Surrogate-model predictions

- Pnnm Zr2Se(110) on Pnma Pt3Ge2(100): estimated r2SCAN+rVV10 interfacial work of separation 3.92 J/m²